Estimated by a model fitted to DFT

surrogate HSE06 predicts that As substituting for O paired with Mo substituting for Hf (As_O–Mo_Hf) in monoclinic HfO2 [P21/c] (remark: shallow levels aren't counted) has a transition level above valence band (+3/+1) of 1.66 eV. ML-predicted HSE06 gives Nb substituting for Ga paired with a Ga-site vacancy (Nb_Ga–V_Ga) in GaN a binding energy (positive if they attract) (Nb_Ga(+1) + v_Ga(-3) → Nb_Ga–v_Ga(-2)) of 2.23 eV. estimated HSE06 predicts that Al substituting for Zr paired with Ca substituting for Zr (Al_Zr–Ca_Zr) in ordered Hf0.5Zr0.5O2 [Pc] (an ordered alloy) (remark: shallow levels aren't counted) has a transition level above valence band (+1/0) of 0.72 eV. estimated HSE06 gives Mn substituting for Si paired with P substituting for O (Mn_Si–P_O) in sinoite (Si2N2O) a binding energy (positive if they attract) (between neutral defects) of 1.36 eV.